Task: estimate the ML-DFT-r2SCAN result for TiPd6Cu5 in Cmmm.
Answer: predicted band gap 0.00 eV

Q: What does ML-DFT-r2SCAN give for Ni2PdIrO8 in #35?
A: The predicted band gap is 0.00 eV.

Q: What does ML-r2SCAN+rVV10 give for SrLaPd in #43?
A: The predicted band gap is 0.00 eV.

Task: estimate the ML-DFT-r2SCAN result for Ba5Ca10Ge6 in #19.
Answer: predicted band gap 0.13 eV

Task: estimate the ML-DFT-r2SCAN result for Hf2Ga7Fe2C5 in #51.
Answer: predicted band gap 0.00 eV

Q: What does ML-DFT-r2SCAN give for C11H7AuIN in #2?
A: The predicted band gap is 2.24 eV.

Q: What does ML-r2SCAN+rVV10 give for C6H8ZrNaO5 in #146?
A: The predicted band gap is 3.95 eV.

Task: estimate the ML-DFT-r2SCAN result for V6IrPt in Pnnm.
Answer: predicted band gap 0.00 eV